Surrogate-model predictions

| Crystal | Functional | Remark | Work of separation [J/m2] |
|---|---|---|---|
| film of orthorhombic Co₂Si (001) on hexagonal Hf₂S (0001) | ML-r2SCAN+rVV10 | - | 4.4 |
| film of cubic Ba₃SnO (100) on orthorhombic ScGe (111) | ML-r2SCAN+rVV10 | - | 1.4 |
| Pm-3m RuAl(111) on Pm-3m Ni3Ge(111) | ML-r2SCAN+rVV10 | - | 3.9 |
| film of cubic AcH₂ (110) on tetragonal Cu₂S (101) | ML-r2SCAN+rVV10 | this method failed a lab check: work of separation | 1.9 |